Within ML-HSE06 + spin-orbit coupling, In0.3125Ga0.6875As0.5625Sb0.4375/Al0.5625Ga0.4375As0.375Sb0.625 on InP(001) (remark: this method failed a lab check) is found to have a ΔE_v (first layer relative to the second layer) of 0.17 eV. Within ML-HSE06 + spin-orbit coupling, ZnS0.3125Te0.6875/AlSb on InP(110) (remark: this method failed a lab check) is found to have a ΔE_v (first layer relative to the second layer) of -0.89 eV. the In0.0625Ga0.9375As/Al0.4375Ga0.5625As heterojunction, coherently strained to (110)-oriented GaAs was studied in ML-HSE06 + spin-orbit coupling (remark: this method failed a lab check), where its ΔE_v (first layer relative to the second layer) equals 0.29 eV. the GaAs/Al0.5625Ga0.4375As heterojunction, coherently strained to (110)-oriented Ge was studied in ML-HSE06 + spin-orbit coupling (remark: this method failed a lab check), where its ΔE_v (first layer relative to the second layer) equals 0.33 eV. the Si0.90625Sn0.09375/Al0.9375Ga0.0625As0.9375Sb0.0625 heterojunction, coherently strained to (001)-oriented Ge0.9Sn0.1 was studied in ML-HSE06 + spin-orbit coupling (remark: this method failed a lab check), where its ΔE_v (first layer relative to the second layer) equals 0.45 eV. Within ML-HSE06 + spin-orbit coupling, AlAs0.625Sb0.375/Hg0.375Mg0.625S0.4375Se0.5625 on InP(001) (remark: this method failed a lab check) is found to have a ΔE_v (first layer relative to the second layer) of 1.23 eV. In0.1875Ga0.8125P0.5Sb0.5/In0.375Al0.625P on GaAs(001) was studied in ML-HSE06 + spin-orbit coupling (remark: this method failed a lab check), where its ΔE_v (first layer relative to the second layer) equals 1.30 eV. the In0.125Ga0.875As0.6875Sb0.3125/In0.125Al0.875As0.125Sb0.875 heterojunction, coherently strained to (110)-oriented InSb was studied in ML-HSE06 + spin-orbit coupling (remark: this method failed a lab check), where its ΔE_v (first layer relative to the second layer) equals 0.34 eV. Within ML-HSE06 + spin-orbit coupling, the Ge0.9375Sn0.0625/Al0.375Ga0.625As0.75P0.25 heterojunction, coherently strained to (001)-oriented Si (remark: this method failed a lab check) is found to have a ΔE_v (first layer relative to the second layer) of 1.10 eV. the AlAs/AlAs heterojunction, coherently strained to (001)-oriented Al0.5Ga0.5P was studied in ML-HSE06 + spin-orbit coupling (remark: this method failed a lab check), where its ΔE_v (first layer relative to the second layer) equals 0.01 eV. GaAs0.8125Sb0.1875/AlAs0.3125P0.6875 on AlAs(110) was studied in ML-HSE06 + spin-orbit coupling (remark: this method failed a lab check), where its ΔE_v (first layer relative to the second layer) equals 1.09 eV. Within ML-HSE06 + spin-orbit coupling, the AlAs0.4375Sb0.5625/InP heterojunction, coherently strained to (110)-oriented Ge (remark: this method failed a lab check) is found to have a ΔE_v (first layer relative to the second layer) of 0.58 eV.